Rough figures, taken from calculations and perturbed at random

diamond-cubic Ge, 1NN complex of a vacancy on the Ge sublattice with substitutional As on the Ge site; approximate HSE06; transition level for 0/-1 relative to the VBM: 0.56 eV
HfO2 (Pca21), 1NN complex of N on the O sublattice with Sr substituting for Hf; approximate HSE06; E(-1/-2) − E_VBM: 2.63 eV